* Al2ZnAu2 (space group C2/m): ML-r2SCAN imaginary part of the dielectric constant due to interband transitions at 1 eV 29